At the ML-DFT (r2SCAN) level, a neutral vacant nitrogen site (Va_N) in Cr₃VN₄ [Cmc2₁] (under nitrogen-rich conditions) shows a formation energy of 1.88 eV.

At the ML-r2SCAN+rVV10 level, Fm-3m SrF2(111) on P63/mmc Co(0001) (remark: this method failed a lab check) shows a work of separation of 0.79 J/m².

According to ML-hybrid DFT (HSE06), Gd₃Bi₃Al₂As₈ [I4̄3m] has a predicted band gap of 0.58 eV.

According to ML-r2SCAN+rVV10, MgTiPt₂ [Fm3̄m] has a shear modulus of 41.0 GPa.

According to ML-hybrid DFT (HSE06), the Tl₂ScS₄Cl(100) surface [C2/m] (from the bulk band edges) has an ionization energy of 5.98 eV.

According to ML-r2SCAN+rVV10, Hf(CN2)2 [Pnnm] has a hole mass of 1.17 m_e.

According to ML-r2SCAN+rVV10 with HSE06 band edges, Im-3m Na(100) on R-3 La4Ti3O12(0001) (remark: this method failed a lab check) has an electron barrier of 0.40 eV.

According to ML-DFT (r2SCAN), Rb₂Ga₃(As₃O₁₀)(AsO₄)₂ [C2/c] has a hole mass of 11.8 m_e.